crystal	symmetry	functional	distance to the next conduction band [eV]
orthorhombic YAs<sub>3</sub>Te<sub>3</sub>	#58	ML-r²SCAN	0.00
orthorhombic Li(H<sub>2</sub>)(OH)	#26	ML-r²SCAN+rVV10	0.96
trigonal IrSeF	#156	ML-r²SCAN+rVV10	1.19
monoclinic FrLiCeSe<sub>3</sub>	#11	ML-r²SCAN+rVV10	0.01
tetragonal CsK<sub>3</sub>Nd<sub>3</sub>YC<sub>4</sub>S<sub>16</sub>	#105	ML-r²SCAN+rVV10	0.05
triclinic C<sub>8</sub>H<sub>15</sub>O<sub>3</sub>S	#2	ML-r²SCAN+rVV10	0.29
orthorhombic Sr<sub>3</sub>Ca<sub>2</sub>Mg<sub>5</sub>Ge<sub>5</sub>	#62	ML-r²SCAN	0.02
monoclinic Rb<sub>3</sub>BO<sub>3</sub> (rubidium orthoborate)	#12	ML-r²SCAN	1.91
monoclinic Rb<sub>3</sub>KP<sub>2</sub>O<sub>7</sub>	#12	ML-r²SCAN	1.48
monoclinic Na<sub>2</sub>MgO<sub>2</sub>	#14	ML-r²SCAN	2.44
monoclinic AlRe<sub>3</sub>O<sub>12</sub> (aluminum perrhenate)	#15	ML-r²SCAN	0.01
monoclinic RbNdMgTeO<sub>6</sub>	#11	ML-r²SCAN	0.83